Estimates, from a fitted model

# ML-estimated incompressibility [GPa]; ML-estimated volume per atom [Å³ per atom]; ML-estimated melting point [kelvin]; ML-estimated Debye temperature [K]; ML-estimated highest Γ-point phonon frequency [meV]
Bi2HAuO5 = 59 14.05 965 215 205
chromium diselenide (CrSe$_{2}$) = 42.8 19.73 1322 252 34.7
Al9CrS12(BS3)2 = 50.0 20.7 1361 370 98.5
Ti5Pt9Cu3 = 216 14.52 1761 333 30.1
Mn$_{0.09}$Zn$_{0.91}$Se = 64 22.9 1556 257 30.4
PtRb$_{3}$F$_{7}$ = 28.6 17.63 882 212 68.2
Ni$_{2}$MgV$_{2}$O$_{8}$ = 121 11.00 1558 549 113
C$_{2}$Ba$_{2}$CuO$_{6}$ (space group Cmce) = 55 14.52 1264 294 188
Zn(CTl)2 = 65 17.91 873 203 83.1
CaVP$_{2}$O$_{8}$ = 80 11.70 1369 548 151
La6Eu2Sn5O10 = 67 20.9 1688 250 66.3
BrP2 = 12.7 26.9 552 189 65.1
RhKCs$_{2}$F$_{6}$ = 38.0 18.60 1093 244 66.5
TiNO = 195 10.64 1689 665 103
potassium pentadecaphosphide (KP$_{15}$) = 20.5 22.4 733 295 71.2
AgBSe$_{2}$ = 69 19.10 929 213 77.4
CuH4Br2O2 = 19.1 13.76 499 223 377
Ni$_{2}$PrP$_{2}$ = 116 14.81 1905 412 44.3
Al$_{3}$Ag$_{3}$Te$_{10}$ = 26.1 30.6 862 165 39.6
Eu2Ti2Se7 = 58 23.6 1362 213 34.4
PrCuO3 = 164 11.41 1729 431 72.6
MoSnO$_{4}$ = 200 11.63 1637 531 95.8
Co$_{12}$Ga$_{7}$Mg$_{2}$ (space group Pnma) = 154 12.72 1305 385 42.5
Fe$_{3}$La$_{2}$Si$_{5}$ = 118 16.64 1729 444 51.1